# Learned estimates of DFT results for possibly hypothetical materials (not simulated directly)

crystal	symmetry	functional	bulk modulus B0 [GPa]
orthorhombic lanthanum bismuth selenide (La₃BiSe₆)	Cmc2₁, #36	ML-r2SCAN meta-GGA	46.3
rhombohedral YMg₃ScV₄Fe₃	R3m, #160	ML-r2SCAN meta-GGA	73